{"compound": "Ca12AlCrO24", "space_group": "R-3", "method": "ML-r²SCAN", "ρ0λ product [×10⁻¹⁶ Ω m²]": 96}
{"compound": "TiMn3F2", "space_group": "C2/m", "method": "ML-r²SCAN", "ρ0λ product [×10⁻¹⁶ Ω m²]": 37.2}
{"compound": "Ba2TiSb", "space_group": "Fm-3m", "method": "ML-r²SCAN", "ρ0λ product [×10⁻¹⁶ Ω m²]": 42.0}
{"compound": "V5Au3", "space_group": "Cmmm", "method": "ML-r²SCAN", "ρ0λ product [×10⁻¹⁶ Ω m²]": 17.2}
{"compound": "LaAg7Au5", "space_group": "Imm2", "method": "ML-r²SCAN", "ρ0λ product [×10⁻¹⁶ Ω m²]": 18.3}
{"compound": "Y2Ga2Cu4Ge3", "space_group": "P-62m", "method": "ML-r²SCAN", "ρ0λ product [×10⁻¹⁶ Ω m²]": 21.4}
{"compound": "LiGd", "space_group": "P4/nmm", "method": "ML-r²SCAN", "ρ0λ product [×10⁻¹⁶ Ω m²]": 29.1}
{"compound": "Ca3PdAl3", "space_group": "C2/m", "method": "ML-r²SCAN", "ρ0λ product [×10⁻¹⁶ Ω m²]": 19.6}
{"compound": "Ag3Ir4Sn", "space_group": "Pmma", "method": "ML-r²SCAN", "ρ0λ product [×10⁻¹⁶ Ω m²]": 13.6}
{"compound": "YCuGa2", "space_group": "Cmcm", "method": "ML-r²SCAN", "ρ0λ product [×10⁻¹⁶ Ω m²]": 14.4}
{"compound": "Sr6Nb6PSe15", "space_group": "C2/c", "method": "ML-r²SCAN", "ρ0λ product [×10⁻¹⁶ Ω m²]": 86}
{"compound": "HfPt2Ga3", "space_group": "P6/mmm", "method": "ML-r²SCAN", "ρ0λ product [×10⁻¹⁶ Ω m²]": 17.5}
{"compound": "Ta4V3Mo4", "space_group": "C2/m", "method": "ML-r²SCAN", "ρ0λ product [×10⁻¹⁶ Ω m²]": 8.7}
{"compound": "Sc3NbZn9Cu3Ni", "space_group": "Immm", "method": "ML-r²SCAN", "ρ0λ product [×10⁻¹⁶ Ω m²]": 18.2}
{"compound": "MnFeSi", "space_group": "Pnma", "method": "ML-r²SCAN", "ρ0λ product [×10⁻¹⁶ Ω m²]": 18.7}
{"compound": "Hf4FeNiP2", "space_group": "Pm", "method": "ML-r²SCAN", "ρ0λ product [×10⁻¹⁶ Ω m²]": 24.2}